These calculated values have been blurred a little, so none is exact.

The predicted E<sub>seg</sub> (bulk → site) for substitutional Ga on Ge site 3 of plane 4, with 1 Ge and 3 Si nearest neighbors, in sample 4 of an amorphous Ti<sub>0.50</sub>(Si,Ge)0.50 contact to Si<sub>0.5</sub>Ge<sub>0.5</sub>, using approximate r2SCAN (Ansatz, unrelaxed, k points: 2), is -0.2 eV.
We report the approximate r2SCAN [0 0 1] migration barrier for O-vacancy-assisted migration of O-site Cl in GeO<sub>2</sub> (germania) (P3<sub>1</sub>21, α-quartz, +3 charge state) (remark: The guest and the vacancy have formal charges of one sign, so they may repel, and be kept together only by the definition) as 3.4 eV.
Approximate r2SCAN+rVV10 with HSE06 band edges conduction-band offset (Rb<sub>2</sub>Se minus Ba<sub>3</sub>SiO<sub>5</sub>) for Fm-3m Rb2Se(111) on I4/mcm Ba3SiO5(110): -2.04 eV.
Applied to Mo migration by the interstitial mechanism in BN (P63/mmc, hexagonal, charge +2, unpaired electrons: 2), approximate HSE06 gives the migration energy in the (0 0 1) plane as 1.7 eV.
If you need the binding energy E<sub>b</sub> for (Lu<sub>Hf</sub>-Nb<sub>Hf</sub>)<sup>2-</sup> from Lu<sub>Hf</sub><sup>1-</sup> + Nb<sub>Hf</sub><sup>1-</sup> (> 0 is attractive) for a Lu–Nb defect pair (Lu<sub>Hf</sub>–Nb<sub>Hf</sub>) in monoclinic hafnia, approximate r2SCAN gives about -0.25 eV.
Applied to the Σ9(114) tungsten grain boundary containing an interstitial oxygen impurity at position 1, approximate r2SCAN (Ansatz, on a learned potential's structure, coarse mesh) gives the segregation energy per defect as about -2.0 eV.
For a Sc–N defect pair (Sc<sub>Al</sub>–N<sub>i</sub>) in wurtzite aluminum nitride (P6<sub>3</sub>mc), we find the approximate HSE06 (2+/1+) thermodynamic transition level above the valence band edge to be about 0.50 eV.
Q: What is the approximate r2SCAN vacancy–solute binding energy (positive values indicate attraction) for Au-vacancy-assisted migration of Au-site vanadium in Au (gold) (Fm-3m, fcc)? A: about 0.1 eV.
In the approximate r2SCAN description of Zn dissolved in Cu at 650 K, the GB segregation free energy is 0.1 eV.
Using approximate r2SCAN (VASP, relaxed, k points: 4, spin orbit: False), we find that the E<sub>seg</sub> (bulk → site) for Sn substituting for Si in plane 3 (site 1, 4 Si neighbors) at the a-Mo<sub>0.33</sub>Si<sub>0.67</sub>/Si interface, sample 3 is about 0.26 eV.
In the approximate r2SCAN (Ansatz, unrelaxed) description of As substituting for Si in plane 3 (site 1, 4 Si neighbors) at the a-Ti<sub>0.33</sub>Si<sub>0.67</sub>/Si interface, sample 4, the E<sub>seg</sub> (bulk → site) is about -0.48 eV.
This section concerns Ge in place of Al or In at the interface of In0.5Al0.5As on InP(001) (0.72×10¹⁴ per cm²), whose dopant energy at the interface relative to that in bulk In<sub>0.5</sub>Al<sub>0.5</sub>As in approximate r2SCAN is 0.04 eV.
The valence-band offset (HfGeO<sub>4</sub> minus BAs) obtained with approximate r2SCAN+rVV10 with HSE06 band edges for scheelite-type HfGeO<sub>4</sub> (001) on cubic BAs (100) is -5.67 eV.
Approximate r2SCAN+rVV10 predicts the interfacial work of separation for C2221 Y3TaO7(100) on Pnma GeSe(001) to be 0.63 J/m².
System: arsenene on BiClTe (remark: this method failed a lab check: barrier for holes); functional: approximate r2SCAN+rVV10 with HSE06 band edges; valence-band offset (BiClTe minus arsenene): -0.57 eV.
